Cu$_2$CdGe$_3$S$_8$ (space group C2); ML-r2SCAN+rVV10 (remark: without LO-TO splitting); ω$_{max}$(Γ): 416 cm^-1
gamma-lanthanum metaborate; ML-r²SCAN (remark: without LO-TO splitting); ω$_{max}$(Γ): 1293 cm^-1